Estimates for ideal, clean interfaces

| Compound | Theory | Remark | Work of separation [J/m²] |
|---|---|---|---|
| SrHCl (001) covered by LaPd3 (100) | estimated r2SCAN+rVV10 | this method failed a lab check: work of separation | 0.8 |
| Ce(111) on Hf-ended SrHfO3(101) (orthorhombic perovskite structure) | estimated r2SCAN+rVV10 | this method failed a lab check: a work of adhesion's change between two substrates | 1.8 |
| Fm-3m Cu(100) on Pm-3n Nb3Ge(100) | estimated r2SCAN+rVV10 | - | 3.7 |
| I4/mmm NbPd3(001) on Fm-3m TbTe(100) | estimated r2SCAN+rVV10 | - | 2.3 |
| TiN (100) covered by NbIr (110) | estimated r2SCAN+rVV10 | - | 3 |
| Cu (001)–K-terminated KMgF3 (001) interface | estimated r2SCAN+rVV10 | this method failed a lab check: a work of adhesion's change between two substrates | 0.3 |
| MgRh2O4 (100) covered by FeSi (100) | estimated r2SCAN+rVV10 | - | 3.4 |
| P4/mmm PdHg(101) on R-3 ZnPtF6(01-12) | estimated r2SCAN+rVV10 | this method failed a lab check: work of separation | 0.8 |